{"formula": "GaNbVO6", "sg": "P42nm", "xc": "ML-r²SCAN+U and HSE06", "εs": 77}
{"formula": "Ni5 O4 S1", "sg": "Immm", "case": "temperature: 300 K", "xc": "ML-r²SCAN+rVV10", "lattice thermal conductivity κ_pure of isotopically pure material [W/m-K]": 16.2}
{"formula": "Ge3 In10 Pb2 Se5 Te5", "sg": "P3m1", "case": "V(In) center", "xc": "ML-hybrid DFT (HSE06)", "remark": "further charges may be stable", "transition level ε(0/-1) measured from the VBM [eV]": 0.00}
{"formula": "Zr-Ta-Nb-O glass (cation ratio Zr:Ta:Nb = 75:18:7)", "xc": "ML-r²SCAN+rVV10", "remark": "a learned potential made the glass", "mass density (ρ) [g cm⁻³]": 6.00}
{"formula": "Si26.2La9.3Al3.1O42.4N19 glass", "xc": "ML-DFT (r2SCAN)", "remark": "a learned potential made the glass", "formation energy [eV per atom]": -2.51}
{"formula": "germanium-silicon-arsenic-phosphorus glass (18 at.% Ge, 8 at.% Si, 52 at.% As and 22 at.% P)", "xc": "ML-r²SCAN+rVV10", "remark": "a learned potential made the glass", "formation energy [eV per atom]": 0.02}
{"formula": "amorphous Si67Nb33 oxide", "xc": "ML-r²SCAN with HSE06's shift", "remark": "a learned potential made the glass; this method failed a lab check", "predicted band gap energy by the Tauc method [eV]": 4.79}
{"formula": "Cd3 Mg2 S4 Te1", "sg": "I-4m2", "case": "temperature: 300 K", "xc": "ML-r²SCAN+rVV10", "lattice thermal conductivity κ_pure of isotopically pure material [W/m-K]": 4.1}
{"formula": "ZrSe2(0001) covered by BaF2(110)", "xc": "ML-r²SCAN+rVV10", "remark": "this method failed a lab check", "ideal work of separation [J/m2]": 0.25}
{"formula": "AuI(001) on Sr2Ta2O7(010)", "xc": "ML-r²SCAN+rVV10 with HSE06 band edges", "valence-band offset (film minus the substrate) [eV]": 2.07}
{"formula": "Ba2 Be1 P4 Zn3", "sg": "P21/m", "case": "(001) slab", "xc": "ML-DFT (r2SCAN)", "ionization energy [eV]": 3.37}
{"formula": "Pt solute in W at 900 K", "xc": "ML-DFT (r2SCAN)", "ΔG_seg at grain boundaries [eV]": -1.70}
{"formula": "ordered Li0.5Na0.5O", "sg": "C2/m", "case": "(10-1) slab", "xc": "ML-r²SCAN+U+rVV10", "ionization energy [eV]": 4.42}
{"formula": "amorphous As oxynitride with 20% N", "xc": "ML-DFT (r2SCAN)", "remark": "a learned potential made the glass", "predicted energy gap including band tails [eV]": 2.56}
{"formula": "Tl2Ag2NpS4", "sg": "C2/m", "xc": "ML-hybrid DFT (HSE06)", "ε∞": 7.49}
{"formula": "Si23.7Sr11.9Y4.7B2.1O34N23.6 glass", "xc": "ML-r²SCAN with HSE06's shift", "remark": "a learned potential made the glass; this method failed a lab check", "predicted band gap energy by the Tauc method [eV]": 4.67}
{"formula": "NaSnP", "sg": "P63mc", "case": "W on P's site", "xc": "ML-hybrid DFT (HSE06)", "remark": "further charges may be stable", "transition level ε(+1/0) measured from the VBM [eV]": 0.29}
{"formula": "Ag1 Ir3 Mo2 Sb4 Se8", "sg": "P-3", "xc": "ML-r²SCAN+rVV10", "predicted VBM–CBM gap [eV]": 0.50}
{"formula": "GaSnVO6", "sg": "P42nm", "case": "(100) surface", "xc": "ML-DFT (r2SCAN)", "specific surface energy [J/m2]": 0.94}
{"formula": "B12 Bi1 Sb1", "sg": "C2", "xc": "ML-DFT (r2SCAN)", "r2SCAN-BTE orientationally averaged lattice thermal conductivity at room temperature in the isotopically pure limit [W/m-K]": 39}
{"formula": "rhombohedral Ga2O3(10-11) covered by Sn(101), fit 2", "xc": "ML-r²SCAN+rVV10", "remark": "this method failed a lab check", "ideal work of separation [J/m2]": 1.00}
{"formula": "As4 Au2 Ga1 In1 O16", "sg": "P21/c", "xc": "ML-DFT (r2SCAN)", "electron effective mass m* [m0]": 3.1}
{"formula": "Al2SiO5", "sg": "Cmcm", "xc": "ML-DFT (r2SCAN)", "average linear thermal expansivity at room temperature [×10⁻⁶ K⁻¹]": 5.4}
{"formula": "Ba2 Fe1 S4", "sg": "P21/m", "xc": "ML-hybrid DFT (HSE06)", "predicted VBM–CBM gap [eV]": 0.40}